Neural-network predictions for real and hypothetical materials (not simulated directly)

According to ML-r²SCAN, Zn$_6$Cd in R-3 has a density of 7.3 g/cm³. According to ML-r2SCANh, KSr$_2$Ga(CN$_2$)$_4$ in Pban has a density of 3.0 g/cm³. According to ML-LDA, B3Ru5O12 in Ia-3d has a density of 6.3 g/cm³. At the ML-GGA-PBEsol level, CeAlIn$_{13}$O$_{12}$ in Fm-3m shows a density of 6.4 g/cm³. According to ML-r2SCAN+rVV10, La$_3$S$_2$ in P2$_1$/m has a density of 5.4 g/cm³. According to ML-r2SCAN+U, MnPtRuO$_6$ in C2/c has a density of 7.7 g/cm³. According to ML-r2SCAN+rVV10, PdGeSe$_3$ in C2/m has a density of 5.7 g/cm³. At the ML-PBE0 level, C$_{16}$H$_{12}$Cl$_2$O$_4$ in P-1 shows a density of 1.5 g/cm³. At the ML-r²SCAN level, KO16Rb3Ta4Te2 in C2 shows a density of 6.1 g/cm³. At the ML-r²SCAN level, Ag6SF2 in P-31m shows a density of 7.9 g/cm³. According to ML-GGA-PBEsol, S$_3$Se$_5$ in P3m1 has a density of 3.8 g/cm³. According to ML-r²SCAN, SrCaCu(SbO$_4$)$_2$ in P-1 has a density of 5.6 g/cm³. According to ML-r²SCAN, SrAg$_3$Ga in I4mm has a density of 7.1 g/cm³. According to ML-r²SCAN, KBe$_4$Cu in P-6m2 has a density of 2.5 g/cm³. According to ML-r²SCAN, CdZr4In3 in P63/mmc has a density of 7.7 g/cm³. At the ML-r2SCAN+rVV10 level, Lu2Al2Te5 in P-3m1 shows a density of 6.1 g/cm³.